formula  method  remark  result
Au(001) on CaWO4(112) (scheelite structure)  ML-r2SCAN+rVV10  this method failed a lab check  W_sep 0.52 J/m²
Zn3Mn on amorphous HfSiO4  ML-r2SCAN  a learned potential made the glass; this method failed a lab check  effective metal work function 4.04 eV